Values estimated by a neural network for materials that may not exist:

We ran ML-r2SCAN on SrCe5Ta4Sn2O20 (P21/c, no. 14) and found that its transport spin polarisation is 82 %.
When La13Y4Co9Au3 (Cmmm, no. 65) is calculated with ML-r2SCAN, the transport spin polarisation is 15 %.
When BaCu2F7 (C2/c) is calculated with ML-r2SCAN, the transport spin polarisation is -3 %.
When Ni2CrSe6 (P-1, no. 2) is calculated with ML-r2SCAN, the transport spin polarisation is 16 %.